Sc₃RuGa₂ [P4/mmm, No. 123] was studied in ML-r²SCAN, where its interband ε2 (1 eV) equals 16.0.